Rough figures, taken from calculations and perturbed at random

Compound & Symmetry & Case & Theory & (+1/+2) charge transition level above the VBM [eV] \\
\hline
monoclinic HfO2 & P21/c & N on O's site next to N on O's site & approximate HSE06 & 2.51 \\